These calculated values have been blurred a little, so none is exact

According to approximate HSE06, the Zr_Hf-Ta_Hf associate in m-HfO2 has a pair binding energy for neutral pair from neutral constituents (positive means attraction) of 0.16 eV.